Surrogate-model predictions for known or invented materials (not simulated directly):

We ran ML-r2SCAN+rVV10 with HSE06 band edges on the Br_Se defect in CsSnSe3 (space group #2) (remark: further charges may be stable) and found that its transition level above valence band (+1/0) is 1.45 eV. We ran ML-DFT-r2SCAN on the (100) face of Ga2Ru2Se7 (space group #10) and found that its surface energy is 0.18 J/m².